Neural-network predictions for materials that may not exist (not simulated directly)

formula	space group	functional	average imaginary part of the interband relative permittivity (800–2500 nm)
SrAgAl2	I4/mmm	ML-r2SCAN+rVV10	33
SrZn9PdPt	P42/mnm	ML-r2SCAN	55
BaLa3Zn12Rh36	C2/m	ML-r2SCAN	70
CaRuPtB2	I-4m2	ML-r2SCAN	23
HfRu2Zn	Fm-3m	ML-r2SCAN	37
Y3Cu2Ag4	C2/m	ML-r2SCAN	42
LaTi2Al20	Fd-3m	ML-r2SCAN	91
CaRhGa4	Pmma	ML-r2SCAN	19